ML estimates:

Ag3Sb3Te8S (I4cm)
functional: ML-r²SCAN+rVV10
formation energy from the elements: -0.02 eV per atom

CdYCuTe2Se (Cmcm)
functional: ML-hybrid DFT (HSE06)
high-frequency dielectric constant: 8.6

MnWMoO6 (Pc)
functional: ML-r²SCAN+U
formation energy from the elements: -2.12 eV per atom

amorphous germanium-arsenic-selenium-sulfur (35 at.% Ge, 21 at.% As, 25 at.% Se and 19 at.% S)
functional: ML-r²SCAN+rVV10
remark: a learned potential made the glass
dens.: 4.24 g/cc